Machine-learning estimates for known or invented materials (not first-principles results)

crystal	symmetry	system	theory	E_surf [J m-2]
rhombohedral Zr2Ta9Zn2Ni2	No. 160	(10-14)-oriented surface	ML-r2SCAN meta-GGA	2.4